Estimates for ideal, clean interfaces

With surrogate r²SCAN+rVV10, we obtain for Cu3Au(111) (Pm-3m) on InGaSb2(100) (P-4m2) [zincblende (110)] (remark: this method failed a lab check: work of separation) a work of separation of 1.4 J/m².

With surrogate r²SCAN+rVV10, we obtain for Cd(10-10) (P63/mmc) on LiO(0001) (P63/mmc) (remark: this method failed a lab check: work of separation) a work of separation of 0.8 J/m².

With surrogate r²SCAN+rVV10, we obtain for I4/m Nb5Se4(110) on Fm-3m RbBr(100) (remark: this method failed a lab check: work of separation) a work of separation of 0.3 J/m².

Calculations on the Na(110)/K-terminated cubic perovskite-type KMgF3(001) interface with surrogate r²SCAN+rVV10 (remark: this method failed a lab check: a work of adhesion's change between two substrates) yield a work of separation of 0.2 J/m².

With surrogate r²SCAN+rVV10, we obtain for the Al(111)/B-terminated CuAl2-type Mo2B(001) interface (remark: this method has passed no lab check, and failed one on pairs that react) a work of separation of 3.2 J/m².

With surrogate r²SCAN+rVV10, we obtain for BaSiF6(11-20) (R-3m) on RbLuSe2(0001) (R-3m) a work of separation of 0.3 J/m².

Calculations on PdGa(100) (P213) on Co2AlSi2(11-20) (P-3m1) with surrogate r²SCAN+rVV10 yield a work of separation of 2.5 J/m².

Calculations on InTe(111) (Fm-3m) on Mo2N(100) (I41/amd) with surrogate r²SCAN+rVV10 yield a work of separation of 1.7 J/m².

With surrogate r²SCAN+rVV10, we obtain for the Pt(111)/rock salt-type TiC(110) interface (remark: this method has passed no lab check, and failed one on pairs that react) a work of separation of 5 J/m².

With surrogate r²SCAN+rVV10, we obtain for Sr4P2O(001) (I4/mmm) on La2Sn2O7(100) (Fd-3m) a work of separation of 2.6 J/m².

With surrogate r²SCAN+rVV10, we obtain for AlAs(111)A (F-43m) on Si(111) (Fd-3m) a work of separation of 1.8 J/m².

Calculations on P4/mmm TaRu(101) on Pbcn FeAl3Si2(001) with surrogate r²SCAN+rVV10 yield a work of separation of 3.9 J/m².

Calculations on CoSi2(111) (Fm-3m) on TmOI(001) (P4/nmm) with surrogate r²SCAN+rVV10 (remark: this method failed a lab check: work of separation) yield a work of separation of 0.2 J/m².

With surrogate r²SCAN+rVV10, we obtain for P4/mcc NbTe4(110) on C2/m ZnV2O6(001) (remark: this method failed a lab check: work of separation) a work of separation of 0.3 J/m².

With surrogate r²SCAN+rVV10, we obtain for Pmn21 Cu2ZnSiS4(010) on P-3m1 La2O2Se(0001) a work of separation of 0.6 J/m².

Calculations on the Li(110)/TaN(110) (rock salt type) interface with surrogate r²SCAN+rVV10 (remark: this method has passed no lab check, and failed one on pairs that react) yield a work of separation of 2.5 J/m².